Surrogate-model predictions (not calculations)

(100)-oriented spinel Tm2CdS4 surface / ML-r2SCAN (remark: 4f levels left out) / ionisation energy 5.9 eV